We used a machine-learned model to estimate what the named method would give for every value below; these are not calculations or measurements. Some random noise has been added.

When hydrogen in an interstitial position next to substitutional manganese (Hᵢ–Mn_Ge) in α-Ge is treated with ML-predicted hybrid DFT (HSE06), the binding energy (neutral defects, isolated defects minus complex) is 1.97 eV.
The predicted impurity-modified work of separation for the Ga(010)/Al<sub>2</sub>O<sub>3</sub>(01-12) (corundum structure) interface after the addition of 1 ML of S (remark: this method failed a lab check: a work of adhesion's change between two substrates), using ML-predicted r2SCAN+rVV10, is 0.7 J/m².
What does ML-predicted DFT (r2SCAN) give for the interface segregation energy (lowest-energy interface site minus semiconductor bulk site) of an extra Zr atom between lattice sites at the buried interface of GdSi-covered Si(110) (remark: an idealized interface)? -3.87 eV.
The ML-predicted hybrid DFT (HSE06) result for the stepwise interstitial binding energy of B at an interstitial site bound to a vacancy decorated with three Sn on adjacent substitutional sites in Ge (remark: all defects neutral) is 4.5 eV.
The ML-predicted r2SCAN+rVV10 prediction for the separation energy per unit area (after relaxation, impurity kept on the side that minimizes the energy) of a film of Ag(001) on WSi<sub>2</sub>(001) (molybdenum disilicide structure) with B at a dose of 1.1e15 cm^-2 at the interface (remark: this method has passed no lab check, and failed one on pairs that react) is 1.83 J/m².
The ML-predicted hybrid DFT (HSE06) complex binding energy (energy cost of separating the pair) for neutral pair from neutral constituents for the sulfur–chlorine complex (S_O–Cl_i) in rutile titania (P42/mnm, No. 136) is 1.1 eV.
With exchange and correlation described by ML-predicted hybrid DFT (HSE06), the binding energy (positive if they attract) (between neutral defects) for a Li–Sc defect pair (LiGe–ScGe) in zinc-blende Si0.5Ge0.5 (atomically ordered alloy) is 3.00 eV.
Turning to a vacancy of Si next to W on Ge's site in zinc-blende SiGe (F-43m, an ordered alloy), the ML-predicted hybrid DFT (HSE06) binding energy (positive if they attract) (between neutral defects) amounts to 1.88 eV.
For Ru(0001) on PbO(001) (litharge structure) with O at a coverage of 1/3 ML between them (remark: this method failed a lab check: a work of adhesion's change between two substrates), ML-predicted r2SCAN+rVV10 gives the work of separation after relaxation as 0.88 J/m².
Estimated binding energy of the complex (energy released on pairing) for neutral defects for Ge on Zn's site next to interstitial Ti in ZnTe (F-43m) (ML-predicted hybrid DFT (HSE06)): 1.4 eV.
Property: bulk-to-interface segregation energy; system: Zn occupying one Ge site sitting between the TaAl<sub>3</sub> film and the Ge(110) surface (remark: an idealized interface); ML-predicted DFT (r2SCAN) value: -0.8 eV.
Result for a layer of In(101) on a substrate of NiSi<sub>2</sub>(110) (fluorite structure) with 1.30 ML of F sandwiched between them (remark: not checked against measurements), ML-predicted DFT (r2SCAN) level, work of separation: 0.3 J/m².
As for the Rh(111)/MgF<sub>2</sub>(101) (rutile structure) boundary decorated with Al impurities at 3.9e14 cm⁻² (remark: this method failed a lab check: a work of adhesion's change between two substrates), the relaxed work of separation with ML-predicted r2SCAN+rVV10 comes out at about 0.9 J/m².
